Machine-learning estimates, not calculations

Cmcm Zr3AlN(001)/Fm-3m NbN(100) interface
functional: ML-r²SCAN+rVV10
work of separation: 2.75 J/m²

P63mc MoN(11-20)/Cmcm ZrSi(001) interface
functional: ML-r²SCAN+rVV10
work of separation: 3.84 J/m²

Cu(001)/orthorhombic perovskite-type LaScO3(100) interface
functional: ML-r²SCAN+rVV10
remark: this method failed a lab check: a work of adhesion's change between two substrates
work of separation: 1.23 J/m²

P6/mmm HfB2(10-11)/P63/m AcCl3(10-10) interface
functional: ML-r²SCAN+rVV10
remark: this method failed a lab check: work of separation
work of separation: 0.53 J/m²

P63/mmc ZrNi3(10-11)/Fm-3m VH2(111) interface
functional: ML-r²SCAN+rVV10
work of separation: 3.4 J/m²

I4/mmm NbPd3(112)/P-3m1 Tm2O2S(01-11) interface
functional: ML-r²SCAN+rVV10
remark: this method failed a lab check: work of separation
work of separation: 1.89 J/m²

P63/mmc Mo2GaC(0001) on I4/mcm Hf2Si(101)
functional: ML-r²SCAN+rVV10
work of separation: 4.62 J/m²

Ir(001)/α-MoB-type MoB(112) interface
functional: ML-r²SCAN+rVV10
remark: this method has passed no lab check, and failed one on pairs that react
work of separation: 5.31 J/m²

Pnma LaLuO3(001)/Cmme Pb2OClF(010) interface
functional: ML-r²SCAN+rVV10
work of separation: 0.72 J/m²

P-3m1 Co2AlSi2(0001)/P-6m2 TaN(10-10) interface
functional: ML-r²SCAN+rVV10
work of separation: 1.66 J/m²

Ir(111)/orthorhombic perovskite-type YAlO3(010) interface
functional: ML-r²SCAN+rVV10
remark: this method failed a lab check: a work of adhesion's change between two substrates
work of separation: 2.21 J/m²

F-43m NiMnSb(110)/Pm-3m ScPt3(100) interface
functional: ML-r²SCAN+rVV10
work of separation: 3.5 J/m²

Pm-3n Mo3Ge(111) on C2/m CuAl(001)
functional: ML-r²SCAN+rVV10
work of separation: 3.69 J/m²

P4/mbm YB4(110)/Imm2 SrSi6N8(010) interface
functional: ML-r²SCAN+rVV10
remark: this method failed a lab check: work of separation
work of separation: 2.8 J/m²

P63/mmc La(0001)/I4/mcm Nb5Ge3(110) interface
functional: ML-r²SCAN+rVV10
work of separation: 2.89 J/m²

P63/mmc MoS2(0001) on 4H SiC(0001)B
functional: ML-r²SCAN+rVV10
work of separation: 0.71 J/m²